Machine-learning estimates, not calculations

Cu2O [Pn-3m], interstitial P diffusion, cuprite, charge +5 / ML-estimated r2SCAN / hopping barrier for long-range diffusion 1.57 eV
HfSiO4 [I41/amd], Ni_i with charge +1, zircon-type / ML-estimated r2SCAN / diffusion barrier 0.45 eV
GaP [F-43m], Br migration by the interstitial mechanism, zinc-blende, charge +1 / surrogate r2SCAN / migration energy 1.26 eV
GeO2 [P42/mnm], Co_int(+1), rutile / ML-r2SCAN / kinetic barrier to long-range diffusion 0.6 eV